Estimated by a model fitted to DFT

estimated r2SCAN+rVV10 run on Zr₂Si(211) on top of Zr₃Te(110) finished: interfacial work of separation = 3.53 J/m^2
estimated r2SCAN+rVV10 run on Ni(100) on top of ZrRu(111) finished: interfacial work of separation = 4.27 J/m^2
estimated r2SCAN+rVV10 run on Nb₃B₄(101) on top of Sr₂SnS₄(010) (remark: this method failed a lab check: work of separation) finished: interfacial work of separation = 2.15 J/m^2
estimated r2SCAN+rVV10 run on LiPd(101̄1) on top of CuAl₂(101) finished: interfacial work of separation = 2.67 J/m^2
estimated r2SCAN+rVV10 run on NiSb₂(010) on top of ScGe(111) finished: interfacial work of separation = 1.29 J/m^2
estimated r2SCAN+rVV10 run on Nb₂Se₃(101̄) on top of PdTe(101̄0) finished: interfacial work of separation = 0.46 J/m^2
estimated r2SCAN+rVV10 run on Cu(111) on top of YPt₃(111) finished: interfacial work of separation = 3.25 J/m^2
estimated r2SCAN+rVV10 run on KDyS₂(0001) on top of AuBr(001) finished: interfacial work of separation = 0.3 J/m^2
estimated r2SCAN+rVV10 run on Pt(100) on top of cubic LaAlO₃(100) (remark: this method failed a lab check: work of separation) finished: interfacial work of separation = 1.87 J/m^2
estimated r2SCAN+rVV10 run on HfRu(110) on top of Ba₂MgWO₆(110) (remark: this method failed a lab check: work of separation) finished: interfacial work of separation = 2.01 J/m^2
estimated r2SCAN+rVV10 run on hexagonal CdS(0001)A on top of hexagonal BN(0001) finished: interfacial work of separation = 0.29 J/m^2
estimated r2SCAN+rVV10 run on Li(110) on top of V₃Sb(100) finished: interfacial work of separation = 1.87 J/m^2